# Output of a DFT surrogate for real and hypothetical materials (not first-principles results)

glassy GaSiSe (atomic ratio Ga:Si:Se = 7:35:58) was studied in ML-r2SCAN+D3 (remark: a learned potential made the glass), where its ΔE_f equals -0.36 eV/atom. glassy Si19.3Al12.6Sr5.2O62.8 was studied in ML-r2SCAN meta-GGA (remark: a learned potential made the glass), where its ΔE_f equals -3.07 eV/atom.